Surrogate-model predictions for real and hypothetical materials (not first-principles results):

When monoclinic CuRhP2O7 (P21/m, monoclinic) is calculated with ML-HSE06 hybrid DFT, the estimated bandgap is 2.00 eV.

We ran ML-r2SCAN+U on Ba and Ni on each other's sites in Ba3GaNi2As6O24 (Pm) (charge: 0) and found that its energy required to interchange two atoms on nearby lattice sites is 4.04 eV.

We ran ML-HSE06 hybrid DFT on a Ga-for-Zn substitution (Ga_{Zn}) in monoclinic Zn3TeS2 (Cc, monoclinic) (remark: further charges may be stable) and found that its donor level (0/+) above Ev is 2.45 eV.

We ran ML-r2SCAN+rVV10 on KSrTaSe4 (P21/m) (remark: without LO-TO splitting) and found that its highest phonon wavenumber at q = 0 (without LO–TO splitting) is 300 cm-1.

We ran ML-r2SCAN+rVV10 on the interface between Sb (0001) and CaSnO3 (001) (orthorhombic perovskite type) (remark: this method failed a lab check) and found that its work of separation W_sep is 0.47 J/m2.

When a neutral Zn vacancy in SrMg11Zn (C2/m) (Zn-rich) is calculated with ML-r2SCAN meta-GGA, the formation energy is 1.07 eV.

We ran ML-r2SCAN meta-GGA on Na4Li2GeSbS2 (P1) and found that its static εr is 13.4.

We ran ML-r2SCAN meta-GGA on amorphous Ni51Fe16Si24Nb9 (remark: a learned potential made the glass; the modulus is about 15% above a fully relaxed glass's) and found that its Young's modulus E is 144 GPa.

We ran ML-r2SCAN meta-GGA on a (1 1 0)-oriented surface of cubic Sc4RuCu3 (Im-3m, cubic) and found that its surface energy γ is 1.49 J/m2.

When cubic Cs2RbEuBr6 (Fm-3m, cubic) is calculated with ML-r2SCAN+rVV10, the electron effective mass is 8.0 m₀.

When a dilute Au dopant in metallic silver is calculated with ML-r2SCAN meta-GGA, the solution energy E_sol (elemental solute reference) is -0.10 eV.

When TlBiO3 (P6322) is calculated with ML-r2SCAN+rVV10, the isotropic average of the lattice thermal conductivity tensor at room temperature without isotopic disorder (phonon Boltzmann equation, r2SCAN meta-GGA) is 2.29 W/m-K.

We ran ML-r2SCAN+rVV10 on orthorhombic Be2CdBi6Se12 (Pbcn, orthorhombic) (remark: without LO-TO splitting) and found that its highest phonon wavenumber at q = 0 (without LO–TO splitting) is 577 cm-1.

When Cr vacancy diffusion in D8m Cr5Si3 (path: the easiest) is calculated with ML-r2SCAN on a learned potential's paths, the migration energy barrier is 1.54 eV.

When rhombohedral Y4NPSe2 (R-3, rhombohedral) is calculated with ML-r2SCAN meta-GGA, the estimated bandgap is 0.00 eV.

We ran ML-r2SCAN+rVV10 on a (0001)-oriented surface of rhombohedral Sr2SbI (R-3m, rhombohedral) and found that its ionization energy is 4.41 eV.

When tetragonal CuGa8 (I4/mcm, tetragonal) is calculated with ML-r2SCAN meta-GGA, the shear modulus G is 16.1 GPa.

We ran ML-r2SCAN+rVV10 with HSE06 band edges on monolayer ZrS3 on Ti2CCl2 (remark: this method failed a lab check) and found that its electron injection barrier is 0.23 eV.

We ran ML-PBE0 on CaHfBr6 (P-31m) and found that its static εr is 6.19.

We ran ML-r2SCAN+U on KLi6UO6 (R-3m) (at 300 K) and found that its phonon thermal conductivity of the isotopically pure crystal is 7.7 W/m-K.

When the (100) surface of KTlV6O16 (P2/c) is calculated with ML-r2SCAN+rVV10, the ionization energy is 6.54 eV.

We ran ML-r2SCAN meta-GGA on amorphous Nb86Cu14 oxynitride with 24% N (remark: a learned potential made the glass) and found that its static relative permittivity εr is 28.3.

We ran ML-r2SCAN+rVV10 on the interface between Cu (001) and MoO3 (100) (molybdite type) (remark: this method failed a lab check) and found that its work of separation W_sep is 1.05 J/m2.

When cubic Mg3CdS4 (Pm-3m, cubic) is calculated with ML-r2SCAN meta-GGA (remark: without LO-TO splitting), the highest phonon wavenumber at q = 0 (without LO–TO splitting) is 281 cm-1.